## Ta₁₂.₅Zr₁₁.₉Ge₆.₉O₆₈.₈ glass
ML-r2SCAN+rVV10 results
remark: a learned potential made the glass
per-atom formation energy: -2.98 eV atom⁻¹

## AmMoSe₃ (#4)
ML-r2SCAN+rVV10 results
estimated band-gap energy: 0.00 eV

## LiCa₄AtPd₂ (#216), Ca diffusion via vacancies, path: the easiest
ML-HSE06 on a learned potential's paths results
activation barrier for hopping: 0.51 eV

## Si₂₈.₈Mg₁₅.₅O₂₀.₆N₃₅.₁ glass
ML-r2SCAN+rVV10 results
remark: a learned potential made the glass
modulus of elasticity: 171 GPa

## germanium-antimony-tellurium-sulfur glass (7 at.% Ge, 10 at.% Sb, 73 at.% Te and 10 at.% S)
ML-r2SCAN with HSE06's shift results
remark: a learned potential made the glass; this method failed a lab check
estimated Tauc band gap: 0.58 eV

## Sc₂Sb/BeTe(001)
ML-r2SCAN with HSE06 band edges results
remark: this method failed a lab check
electron injection barrier: 1.28 eV

## U₈GaCo₃₂Sn₇ (#3)
ML-r²SCAN results
plasma frequency ωp: 1.52 eV

## bilayer ScAgP₂Se₆
ML-r2SCAN+rVV10 results
remark: this method failed a lab check
work of separation: 0.253 J m-2

## YPdBN (#129)
ML-r²SCAN results
plasma frequency ωp: 4.70 eV

## MgSe₂ (#205), N_Se center, growth conditions most conducive to defect formation
ML-r2SCAN with HSE06 band edges results
remark: further charges may be stable
formation energy ΔEf with the Fermi level at the center of the bandgap: 3.23 eV

## CaPu₃MgBi₃Se₁₂ (#8)
ML-HSE06 results
estimated band-gap energy: 1.29 eV

## Ca₂VO₃N (#62), pair of N_O and O_N antisite defects, charge: 0
ML-r²SCAN results
site-exchange energy for two neighboring atoms: 1.15 eV